Predictions of a model fitted to DFT for real and hypothetical materials (not calculations)

ML-r2SCAN+rVV10 gives 1L-BiOBr on a Ti3C2Cl2 electrode a unrelaxed work of separation of 0.22 J/m².
ML-r2SCAN+rVV10 predicts that 1L-GaSe on a ZrN(100) electrode has a unrelaxed work of separation of 1.21 J/m².
ML-r2SCAN+rVV10 gives 1L-ZrNCl on a Hf(10-10) electrode a unrelaxed work of separation of 1.16 J/m².
ML-r2SCAN+rVV10 gives 1L-BiOI on a HfN(100) electrode a unrelaxed work of separation of 0.96 J/m².
ML-r2SCAN+rVV10 gives 1L-MoTe2 on a Pb(110) electrode a unrelaxed work of separation of 0.43 J/m².
ML-r2SCAN+rVV10 gives 1L-MoSe2 on a Cu(111) electrode a unrelaxed work of separation of 0.91 J/m².
ML-r2SCAN+rVV10 gives 1L-ZrSe3 on a Pd(111) electrode a unrelaxed work of separation of 1.84 J/m².
ML-r2SCAN+rVV10 gives 1L-Bi2Te3 on a ZrSiTe electrode a unrelaxed work of separation of 0.27 J/m².
ML-r2SCAN+rVV10 predicts that 1L-SnS2 on a VTe2 electrode has a unrelaxed work of separation of 0.26 J/m².
ML-r2SCAN+rVV10 gives 1L-MoSSe (Se side down) on a RuAl(110) electrode a unrelaxed work of separation of 1.33 J/m².
ML-r2SCAN+rVV10 gives 1L-GaTe on a Cd(0001) electrode a unrelaxed work of separation of 0.35 J/m².
ML-r2SCAN+rVV10 gives 1L-PdS2 on a W(110) electrode a unrelaxed work of separation of 4.94 J/m².
ML-r2SCAN+rVV10 gives monolayer antimonene on Pt(111) a unrelaxed work of separation of 2.00 J/m².
ML-r2SCAN+rVV10 predicts that 1L-α-In2Se3 (tetrahedral In down) on a TaSe2 electrode has a unrelaxed work of separation of 0.24 J/m².
ML-r2SCAN+rVV10 predicts that 1L-WS2 on a Cu3Au(111) electrode has a unrelaxed work of separation of 0.71 J/m².
ML-r2SCAN+rVV10 gives 1L-HfSe2 on a Pd(100) electrode a unrelaxed work of separation of 1.36 J/m².
ML-r2SCAN+rVV10 predicts that 1L-PdS2 on a Sb(0001) electrode has a unrelaxed work of separation of 0.30 J/m².
ML-r2SCAN+rVV10 gives 1L-phosphorene on a graphite electrode a unrelaxed work of separation of 0.34 J/m².
ML-r2SCAN+rVV10 predicts that monolayer MoSe2 on WSi2(110) has a unrelaxed work of separation of 0.84 J/m².
ML-r2SCAN+rVV10 gives 1L-WSSe (S side down) on an Y(0001) electrode a unrelaxed work of separation of 2.24 J/m².
ML-r2SCAN+rVV10 gives 1L-Bi2Se3 on a Pb(100) electrode a unrelaxed work of separation of 0.41 J/m².
ML-r2SCAN+rVV10 gives 1L-WS2 on a Ru(10-11) electrode a unrelaxed work of separation of 1.58 J/m².
ML-r2SCAN+rVV10 predicts that 1L-WS2 on an As(01-12) electrode has a unrelaxed work of separation of 0.36 J/m².
ML-r2SCAN+rVV10 predicts that 1L-Bi2Te3 on a NiAl(110) electrode has a unrelaxed work of separation of 1.00 J/m².